Machine-learning estimates for materials that may not exist:

[ML-r2SCAN] Cu3 O4 Zr1 in P1, No. 1 (remark: without LO-TO splitting): top zone-centre optical mode = 708 cm⁻¹
[ML-r2SCAN+rVV10] C8H8ClNO in Cc: predicted bandgap energy = 3.3 eV
[ML-r2SCAN] C2 Ru1 Sc1 in P4/nmm, No. 129, V_Ru^0, in the ruthenium-rich limit: formation energy = 1.7 eV
[ML-r2SCAN] Au1 P1 Pt2 in P4/mbm, No. 127: compression modulus = 188 GPa
[ML-r2SCAN] YSe/ZnTe(110) interface: interface energy = -0.3 J/m2
[ML-r2SCAN] As1 Hf1 Sc1 (001) surface in P4/nmm, No. 129: E_vac − E_F = 2.5 eV
[ML-r2SCAN+D3] amorphous GeAsSb (atomic ratio Ge:As:Sb = 9:79:12) (remark: a learned potential made the glass): predicted energy gap excluding band tails = 1.3 eV
[ML-r2SCAN] Pt3W/ZrO2 interface (remark: a learned potential made the glass; this method failed a lab check): effective work function of the metal on the dielectric = 4.7 eV
[ML-RPBE] B2 Er1 Ir3 (0001) surface in P6/mmm, No. 191: RPBE-calculated adsorption energy E_ads for CO = -2.1 eV
[ML-r2SCAN+rVV10 with HSE06 band edges] Cu(111) coating on PbO(001): n-type SBH = 0.7 eV
[ML-r2SCAN+rVV10] Ag2 Cd1 S1 Se3 Sn1 in Cm, No. 8, temp. 300 K: lattice thermal conductivity without isotope scattering = 0.5 W/mK
[ML-r2SCAN+rVV10] amorphous Ge47Bi33S20 (remark: a learned potential made the glass): formation energy relative to the pure elements = 0.0 eV/atom
[ML-r2SCAN, from the Fermi surface] Sb1 Sc2 Te1 in P63/mmc, No. 194: mean free-carrier plasma frequency ω_pl = 3.2 eV
[ML-r2SCAN] Ca2P2O7 in Pnma, (011) surface, from the bulk band edges: ionization potential (IP) = 6.0 eV
[ML-RPBE] Al3 Ga6 In2 Ni3 Sb4 (20-1) surface in Cm, No. 8: DFT (RPBE) adsorption energy for N* = 0.3 eV
[ML-r2SCAN] BaBr2 in Fm-3m, at 300 K: lattice thermal conductivity without isotope scattering = 2.0 W/mK